MnTlCu3As3 (space group P4mm) by ML-r²SCAN => E_f -0.1 eV/atom
Mn2Co3Rh (space group Cmmm), Rh and Mn on each other's sites, charge: 0 by ML-r²SCAN => defect formation energy E_form of a closely spaced antisite pair 0.0 eV
C8H7ClO3 (space group P21), H vacancy, in the growth that favours it most by ML-r2SCAN with HSE06 band edges (remark: further charges may be stable) => defect formation energy E^f for a mid-gap Fermi level 1.6 eV
LiCuFeSnS4 (space group Pc), (010) surface by ML-r²SCAN => ionisation energy 5.4 eV
TiO2(100) (P42/mnm) covered by LaRu2(111) by ML-r2SCAN+rVV10 with HSE06 band edges (remark: this method failed a lab check) => n-type SBH 0.4 eV
Ag4PbZn2SnS8 (space group P-4), neutral Ag vacancy, Ag-rich by ML-r2SCAN+rVV10 => defect formation energy 1.0 eV
Zn3Ni12IrPd4 (space group P4/mmm) by ML-r²SCAN => predicted band gap E_g 0.0 eV
film of Sc3RuC4 on 4H-SiC(0001) by ML-r²SCAN => interfacial energy γ 1.5 J/m²
Sr2GaNbO6 (space group I4/m), La substitutional on Sr by ML-HSE (remark: further charges may be stable) => (0/+1) level relative to the valence band maximum 4.3 eV
Mn3In6W3O16 (space group R-3m) by ML-r2SCAN+U and HSE06 => high-frequency dielectric constant 5.9
Si impurity in Ni at T = 600 K by ML-r²SCAN => Gibbs free energy of grain boundary segregation -0.4 eV
amorphous Sb28Ge12Se60 by ML-r²SCAN (remark: a learned potential made the glass) => static k value 19
amorphous Ge49Sb8Se43 by ML-r²SCAN (remark: a learned potential made the glass) => static k value 22
film of NbIr on Ga2AsP(110) by ML-r2SCAN with HSE06 band edges (remark: this method failed a lab check) => n-type SBH 0.9 eV
Sr8Sb5Br (space group I-4) by ML-r2SCAN+rVV10 => E_f -1.4 eV/atom
Ca5ZnO6 (space group C2/m), H interstitial, in the growth that favours it most by ML-r2SCAN with HSE06 band edges (remark: further charges may be stable) => defect formation energy E^f for a mid-gap Fermi level 0.8 eV
amorphous S33Si17Sb10Te16Se24 by ML-HSE (remark: a learned potential made the glass) => predicted bandgap without tail states 2.2 eV
Ca4Mg3In (space group I-42m) by ML-r²SCAN => E_f -0.2 eV/atom
Ga2AlAsTe3 (space group P2221), Al and As on each other's sites, charge: 0 by ML-r²SCAN => defect formation energy E_form of a closely spaced antisite pair 1.6 eV
YZn (space group Pm-3m), (110) surface by ML-BEEF-vdW, on RPBE's structures => O adsorption energy (BEEF-vdW) -2.7 eV
Sn3(PO4)2·8H2O (space group C2/c) by ML-r2SCAN+rVV10 => E_f -1.4 eV/atom
Zr5AsP3 (space group Cm), (22-1) surface by ML-r²SCAN => E_surf 1.4 J/m²
La2Sc4Si3Pt15(10-10) slab (space group P63/m) by ML-r²SCAN => E_ads(H) from r2SCAN -0.8 eV
CuTe2 (space group Pnnm) by ML-r2SCAN+rVV10 => ω_p 4.9 eV